Properties predicted by machine learning for materials that may not exist:

Calculations on NbPd3 in contact with CdTe(110) with ML-DFT-r2SCAN yield a specific interface energy γ_i of 0.68 J m⁻².
With ML-DFT-r2SCAN, we obtain for Mo2N in contact with BAs(001) a specific interface energy γ_i of 1.12 J m⁻².
With ML-DFT-r2SCAN, we obtain for Ho in contact with InGaAs2(001) a specific interface energy γ_i of -3.59 J m⁻².
Calculations on ZrGe2 in contact with ZnTe(110) with ML-DFT-r2SCAN yield a specific interface energy γ_i of 0.62 J m⁻².
With ML-DFT-r2SCAN, we obtain for Y2Au in contact with Si(111) a specific interface energy γ_i of -0.21 J m⁻².
With ML-DFT-r2SCAN, we obtain for Hf2Pd in contact with CdS(0001) a specific interface energy γ_i of -0.64 J m⁻².
With ML-DFT-r2SCAN, we obtain for Ir in contact with AlAs(001) a specific interface energy γ_i of 0.68 J m⁻².
Calculations on ScNiGa2 in contact with InAlAs2(110) with ML-DFT-r2SCAN yield a specific interface energy γ_i of 0.53 J m⁻².
With ML-DFT-r2SCAN, we obtain for TiSb on c-BN(110) a specific interface energy γ_i of 2.92 J m⁻².
With ML-DFT-r2SCAN, we obtain for TaB2 on AlN(000-1) a specific interface energy γ_i of 1.58 J m⁻².
Calculations on Gd on F-terminated diamond(001) with ML-DFT-r2SCAN yield a specific interface energy γ_i of -3.84 J m⁻².
Calculations on Zr5Ge3 in contact with AlN(10-10) with ML-DFT-r2SCAN yield a specific interface energy γ_i of 2.03 J m⁻².
Calculations on Ca in contact with GaSb(001) with ML-DFT-r2SCAN yield a specific interface energy γ_i of -3.20 J m⁻².
Calculations on HfNi2Ga in contact with Si(111), with F segregation with ML-DFT-r2SCAN yield a specific interface energy γ_i of -0.99 J m⁻².
Calculations on MnSi in contact with α-Ga2O3(11-20) with ML-DFT-r2SCAN yield a specific interface energy γ_i of 0.62 J m⁻².
With ML-DFT-r2SCAN, we obtain for Ni2Ge in contact with ZnO(0001) a specific interface energy γ_i of 1.42 J m⁻².